Task: estimate the ML-r2SCAN+rVV10 result for cadmium(II) iodide [P$\bar{3}$m1].
Answer: vibrational free energy at 1000 K -594 meV per atom

Task: estimate the ML-r²SCAN result for HfTmZr [Pnma].
Answer: ε$_{2}$ at 1 eV excluding the intraband (Drude) term 41